Q: What does ML-DFT (r2SCAN) give for amorphous SiO2/HfO2 with an oxide layer of 50% Sc and 50% Ge (remark: a learned potential made the glass; this method failed a lab check; the HfO2 is largely crystalline)?
A: The threshold voltage shift is -0.084 V.

Q: What does ML-DFT (r2SCAN) give for amorphous SiO2/HfO2 with an oxide layer of 50% Nb and 50% P (remark: a learned potential made the glass; this method failed a lab check; the HfO2 is largely crystalline)?
A: The threshold voltage shift is -0.383 V.

Q: What does ML-DFT (r2SCAN) give for the a-SiO2/a-HfO2 interface with Gd–Sc oxide interlayer (cation ratio 75:25) (remark: a learned potential made the glass; this method failed a lab check; the HfO2 is largely crystalline)?
A: The threshold voltage shift is -0.380 V.

Task: estimate the ML-DFT (r2SCAN) result for the a-SiO2/a-HfO2 interface with Na–Ac oxide interlayer (cation ratio 75:25) (remark: a learned potential made the glass; this method failed a lab check; the HfO2 is largely crystalline).
Answer: threshold voltage shift -1.414 V

Q: What does ML-DFT (r2SCAN) give for amorphous SiO2/HfO2 with an oxide layer of 75% Sm and 25% Bi (remark: a learned potential made the glass; this method failed a lab check; the HfO2 is largely crystalline)?
A: The threshold voltage shift is -0.601 V.

Task: estimate the ML-DFT (r2SCAN) result for the a-SiO2/a-HfO2 interface with Mo–Zr oxide interlayer (cation ratio 75:25) (remark: a learned potential made the glass; this method failed a lab check; the HfO2 is largely crystalline).
Answer: threshold voltage shift -0.212 V

Q: What does ML-DFT (r2SCAN) give for the a-SiO2/a-HfO2 interface with Na–Rb oxide interlayer (cation ratio 75:25) (remark: a learned potential made the glass; this method failed a lab check; the HfO2 is largely crystalline)?
A: The threshold voltage shift is -1.846 V.

Q: What does ML-DFT (r2SCAN) give for amorphous SiO2/HfO2 with an oxide layer of 75% Tl and 25% Ba (remark: a learned potential made the glass; this method failed a lab check; the HfO2 is largely crystalline)?
A: The threshold voltage shift is -1.244 V.